Surrogate-model predictions

diamond cubic Si in Fd-3m, interstitial Cr neighboring a Si interstitial (Cr_{i}–Si_{i})
functional: ML-predicted HSE
remark: shallow levels aren't counted
(+2/+1) defect level above the top of the valence band: 0.07 eV

monoclinic HfO2 in P21/c, substitutional Br impurity at the O site neighboring a substitutional N impurity at the O site (BrO–NO)
functional: ML-HSE
remark: shallow levels aren't counted
(+5/+4) defect level above the top of the valence band: 1.04 eV

hexagonal La2O3 in P-3m1, substitutional Si impurity at the La site neighboring a substitutional Si impurity at the La site (SiLa–SiLa)
functional: ML-estimated HSE
remark: shallow levels aren't counted
(+2/0) defect level above the top of the valence band: 4.44 eV

ZB GaAs, substitutional Ag impurity at the Ga site neighboring interstitial Mn (Ag_{Ga}–Mn_{i})
functional: estimated HSE
remark: shallow levels aren't counted
(0/-1) defect level above the top of the valence band: 0.86 eV

C in Fd-3m, interstitial H next to interstitial N
functional: ML-estimated HSE
remark: shallow levels aren't counted
(+1/0) defect level above the top of the valence band: 0.68 eV

bixbyite In2O3, substitutional Mo impurity at the In site neighboring interstitial H (Mo_{In}–H_{i})
functional: ML-predicted HSE
remark: shallow levels aren't counted
(+4/+3) defect level above the top of the valence band: 1.32 eV

hexagonal GaN, interstitial Co neighboring interstitial H (Co_{i}–H_{i})
functional: ML-HSE
remark: shallow levels aren't counted
(+2/0) defect level above the top of the valence band: 2.25 eV

cuprite (Cu2O), substitutional Ga impurity at the Cu site neighboring a substitutional Na impurity at the Cu site (GaCu–NaCu)
functional: ML-estimated HSE
remark: shallow levels aren't counted
(+2/+1) defect level above the top of the valence band: 0.72 eV

ordered Hf0.5Zr0.5O2 in Pc, substitutional Mg impurity at the Zr site neighboring a substitutional Ta impurity at the Hf site (MgZr–TaHf), ordered alloy phase
functional: ML-predicted HSE
remark: shallow levels aren't counted
(+1/-1) defect level above the top of the valence band: 0.99 eV

monoclinic ZrO2 in P21/c, Ta on Zr's site next to Ti on Zr's site
functional: ML-predicted HSE
remark: shallow levels aren't counted
(-1/-2) defect level above the top of the valence band: 5.14 eV

hexagonal BN, substitutional Si impurity at the B site neighboring interstitial Cu (Si_{B}–Cu_{i})
functional: estimated HSE
remark: shallow levels aren't counted
(-1/-2) defect level above the top of the valence band: 5.37 eV

B1 MgO, substitutional Sc impurity at the Mg site neighboring interstitial Fe (Sc_{Mg}–Fe_{i})
functional: ML-estimated HSE
remark: shallow levels aren't counted
(+1/0) defect level above the top of the valence band: 6.02 eV

alpha-Al2O3, substitutional Ca impurity at the Al site neighboring a substitutional Se impurity at the O site (CaAl–SeO)
functional: estimated HSE
remark: shallow levels aren't counted
(+1/0) defect level above the top of the valence band: 2.04 eV

β-Ga2O3 in C2/m, Hf on Ga's site next to Si on O's site
functional: estimated HSE
remark: shallow levels aren't counted
(+3/+1) defect level above the top of the valence band: 2.09 eV

rhombohedral LaAlO3 in R-3c, substitutional Mn impurity at the Al site neighboring a substitutional Y impurity at the La site (MnAl–YLa)
functional: estimated HSE
remark: shallow levels aren't counted
(-1/-2) defect level above the top of the valence band: 4.81 eV

wurtzite ZnO in P63mc, Cl on O's site next to P on Zn's site
functional: ML-HSE
remark: shallow levels aren't counted
(+4/+2) defect level above the top of the valence band: 1.16 eV

CuAu-I ordered In0.5Ga0.5As, substitutional B impurity at the In site neighboring a substitutional Re impurity at the In site (BIn–ReIn), ordered alloy phase
functional: ML-estimated HSE
remark: shallow levels aren't counted
(+2/+1) defect level above the top of the valence band: 0.15 eV

w-AlN, substitutional As impurity at the N site neighboring an Al monovacancy (AsN–VAl)
functional: ML-HSE
remark: shallow levels aren't counted
(+4/+3) defect level above the top of the valence band: 0.33 eV

zinc-blende SiGe in F-43m, Ag on Ge's site next to Sb on Si's site, an ordered alloy
functional: ML-predicted HSE
remark: shallow levels aren't counted
(0/-1) defect level above the top of the valence band: 0.57 eV

cubic BAs in F-43m, substitutional Cd impurity at the B site neighboring a substitutional Te impurity at the As site (CdB–TeAs)
functional: estimated HSE
remark: shallow levels aren't counted
(+1/0) defect level above the top of the valence band: 0.1 eV

diamond-cubic Ge in Fd-3m, substitutional Mo atom neighboring a substitutional S atom (MoGe–SGe)
functional: estimated HSE
remark: shallow levels aren't counted
(+2/+1) defect level above the top of the valence band: 0.38 eV

InGaZnO4 in P2/m, substitutional Fe impurity at the In site neighboring a substitutional P impurity at the O site (FeIn–PO), ordered alloy phase
functional: ML-estimated HSE
remark: shallow levels aren't counted
(+2/+1) defect level above the top of the valence band: 1.82 eV

4H-SiC, substitutional As impurity at the C site neighboring a substitutional Be impurity at the Si site (AsC–BeSi)
functional: surrogate HSE
remark: shallow levels aren't counted
(0/-1) defect level above the top of the valence band: 0.72 eV

2H-MoS2, substitutional Mg impurity at the Mo site neighboring a S monovacancy (MgMo–VS)
functional: ML-predicted HSE
remark: shallow levels aren't counted
(0/-1) defect level above the top of the valence band: 0.57 eV